Values estimated by a neural network.

1. InxAl1−xP (x = 0.8125)/GaP1−xSbx (x = 0.875) heterostructure grown on In0.8125Ga0.1875P(110): ML-HSE06 + SOC (remark: this method failed a lab check) conduction band offset E_c(GaP0.125Sb0.875) − E_c(In0.8125Al0.1875P) 0.07 eV